Learned estimates of DFT results for materials that may not exist (not simulated directly):

- BaNp(PO₄)₂ [Pm]: ML-r²SCANh density 5.56 g/cm³
- ZnCoSn2O6 [R3]: ML-r²SCAN+U density 6.67 g/cm³
- BaNiO₃ (barium nickel trioxide) [P6₃/mmc]: ML-HSE06 hybrid DFT density 6.18 g/cm³
- MgIn₆PPd₂ [P4mm]: ML-r2SCAN meta-GGA density 7.03 g/cm³